Estimates for ideal, clean interfaces

Os(0001) in contact with Ni2B(112)
functional: ML-estimated r2SCAN+rVV10
remark: this method has passed no lab check, and failed one on pairs that react
ideal work of separation (W_sep): 4.8 J/m^2

Zn(0001) (P63/mmc) with a ScPd3(100) (Pm-3m) overlayer
functional: ML-estimated r2SCAN+rVV10
separation work: 3 J/m^2

La4Ti3O12(10-14) (R-3) with a Cr5B3(001) (I4/mcm) overlayer
functional: ML-estimated r2SCAN+rVV10
remark: this method failed a lab check: work of separation
separation work: 1.9 J/m^2

Pm-3m PdCu3(110) on F-43m ZnS(100)
functional: ML-estimated r2SCAN+rVV10
remark: this method failed a lab check: work of separation
separation work: 1.8 J/m^2

ZrO2(210) (Pca21) with a RbTbS2(10-14) (R-3m) overlayer
functional: ML-estimated r2SCAN+rVV10
separation work: 1.1 J/m^2

La2O2Se(01-11) (P-3m1) with an Al(100) (Fm-3m) overlayer
functional: ML-estimated r2SCAN+rVV10
remark: this method failed a lab check: work of separation
separation work: 0.8 J/m^2

BaO(100) (Fm-3m) with a CuAu(101) (P4/mmm) overlayer
functional: ML-estimated r2SCAN+rVV10
remark: this method failed a lab check: work of separation
separation work: 0.8 J/m^2

NbAs(101) (I41md) with a CoSi(110) (P213) overlayer
functional: ML-estimated r2SCAN+rVV10
separation work: 3 J/m^2